Predictions of a model fitted to DFT for known or invented materials (not first-principles results)

ML-r2SCAN meta-GGA gives BaIrPaS3 (space group Cmcm) a formation energy of -1.7 eV per atom.

ML-HSE06 with spin–orbit coupling gives GaAs0.5P0.5/AlAs on GaAs0.8125Sb0.1875(001) (remark: this method failed a lab check) a hole barrier from the first layer into the second of 0.5 eV.

ML-r2SCAN meta-GGA gives Mo in Ti at 400 K a free energy of segregation to grain boundaries of -0.4 eV.

ML-r²SCAN+rVV10 with HSE06 band edges predicts that MoO3(100) grown on CoAsS(010) has a valence offset (film less substrate) of -2.1 eV.

ML-r2SCAN meta-GGA predicts that rock salt tin carbide has a predicted band gap of 0.0 eV.

ML-r2SCAN meta-GGA gives a dilute Al solute in fcc indium a heat of solution from its element of 0.5 eV.

ML-r²SCAN+rVV10 gives amorphous Ni73Bi20Si7 oxide (remark: a learned potential made the glass) a density of 6.6 g/cm³.

ML-r²SCAN on a learned potential's paths gives N vacancy (V_N) diffusion in Na2Ta3Tc4N2 (space group Fd-3m) (path: the easiest) a migration barrier of 2.9 eV.

ML-r²SCAN+rVV10 predicts that pyrite-type rhodium ditelluride has a shear modulus of 51 GPa.

ML-DFT (PBEsol) gives a CaAlO3(021) slab (space group Pnma) a work function of 6.2 eV.

ML-r2SCAN meta-GGA predicts that TiMoBe4 (space group P63/mmc) has a bulk modulus of 161 GPa.

ML-r²SCAN with hybrid band edges predicts that Ga2AsP covered by a-La0.7Ti0.3OP0.43 (remark: a learned potential made the glass; this method failed a lab check) has an electron barrier of 1.0 eV.

ML-r²SCAN+U gives Hf2SnO5 (space group Pmmn) a predicted band gap of 2.2 eV.

ML-r²SCAN with HSE06 band edges predicts that Li on the Cd site in Cu2CdSiSeS3 (space group Cm) (remark: further charges may be stable) has a transition level above valence band (0/-1) of 0.1 eV.

ML-r²SCAN+rVV10 with HSE06 band edges gives Au(001) on MgTiO3(0001) (ilmenite structure) an electron barrier of 3.1 eV.

ML-r²SCAN+rVV10 gives C15H13ClN4O (space group P-1) a shear modulus of 5 GPa.

ML-r²SCAN+U and HSE06 predicts that MgMn2Rh2O8 (space group Imm2) has an electronic permittivity of 6.1.

ML-r²SCAN+rVV10 predicts that a film of LaMg(100) on Ge(110) (remark: this method failed a lab check) has a work of separation of 2.7 J/m².

ML-r²SCAN+rVV10 predicts that Mg7SiTe9 (space group Fmmm) has a mean lattice thermal conductivity with one isotope of each element at 300 K by the Boltzmann equation in r2SCAN of 1.4 W/(m K).

ML-DD-RSH-CAM gives As on S's site in GaS3 (space group Aea2) (remark: further charges may be stable) a transition level above valence band (0/-1) of 1.7 eV.

ML-HSE06 hybrid DFT predicts that Gd2LuAl4BiO12 (space group Imm2) has a formation energy of -3.1 eV per atom.

ML-r2SCAN meta-GGA gives Pd in Ti at 800 K a free energy of segregation to grain boundaries of -0.3 eV.

ML-r2SCAN meta-GGA gives a Sr2PdSn6(10-14) slab (space group P-3m1) a work function of 3.7 eV.

ML-r²SCAN+U and PBEsol+U predicts that TiV3O9 (space group P21) has an electronic permittivity of 5.8.